Machine-learning estimates for known or invented materials

compound  functional  result
ZnGeAs2(110) grown on SnO2(110)  ML-r²SCAN+rVV10 with HSE06 band edges  valence-band edge of ZnGeAs2 above that of SnO2 2.96 eV
rhombohedral MoS2(0001) grown on hexagonal GaN(11-20)  ML-r²SCAN+rVV10 with HSE06 band edges  valence-band edge of MoS2 above that of GaN 0.75 eV